Estimates, from a fitted model

Columns: ML-estimated band gap [eV]; ML-estimated heat conductivity [W/(m K)]; ML-estimated highest zone-center phonon frequency [cm⁻¹]; ML-estimated high-frequency dielectric constant
GaP0.58Sb0.42 = 1.5, 11.8, 360, 11.3
CBr3 = 3.7, 1.53, 925, 3.75
Ca0.97Sr0.03Se = 4.1, 7.5, 200, 4.92
DyTmTe3 = 0.77, 0.91, 168, 9.5
Ge2VO5 = 2.1, 5.6, 896, 3.93
Ni2Ge3O8 = 3.8, 6.8, 818, 3.62
LaRu3.85Os0.15P12 = 0.30, 7.3, 503, 19.0
BiTe2PO6 = 3.0, 1.31, 962, 4.66
Au0.88Ag0.12In5S8 = 1.6, 2.18, 364, 6.7
ordered K0.5Rb0.5Br = 6.9, 2.06, 116, 2.35
K3HoSb2 = 0.9, 1.05, 174, 6.8
YBi1.2B0.8ClO4 (P4/mmm, #123) = 3.0, 1.75, 1048, 4.39
Ba2LiFe2N3 = 0.66, 4.72, 730, 8.5
La0.9Ce0.1P3O9 = 7.7, 3.16, 1273, 2.62
Nd0.6Eu0.4ScO3 = 3.4, 3.32, 677, 4.25
GaP0.45Sb0.55 = 1.4, 9.3, 357, 11.7